Learned estimates of DFT results for materials that may not exist

| Compound | Space group | Functional | Longitudinal acoustic velocity [km s⁻¹] |
|---|---|---|---|
| Sr5Pd2Sn | I4/mcm | ML-DFT (r2SCAN) | 3.2 |
| LaRuIrZn₂ | I4̄m2 | ML-DFT (r2SCAN) | 3.9 |
| Sc₆RaPt₅ | Cmmm | ML-DFT (r2SCAN) | 3.6 |
| CaCo₂BP | I4mm | ML-DFT (r2SCAN) | 6.6 |
| TiCrSi | I4/mmm | ML-DFT (r2SCAN) | 6.9 |
| Cr₁₂Te₃Se₁₆S₈ | F4̄3m | ML-DFT (r2SCAN) | 3.8 |
| CaIr₂SiGa | P4/nmm | ML-DFT (r2SCAN) | 4.8 |
| LaMgTi₂Ga₇ | Pbam | ML-DFT (r2SCAN) | 5.1 |
| Ti₃Zn₇ | C2/m | ML-DFT (r2SCAN) | 5.2 |
| Zr3Ag2MoBr15 | P63/mcm | ML-r2SCAN+rVV10 | 2.4 |
| ZnHfP₂ | P4̄m2 | ML-DFT (r2SCAN) | 4.6 |
| Ba₈HfMg₃ | C222 | ML-DFT (r2SCAN) | 2.4 |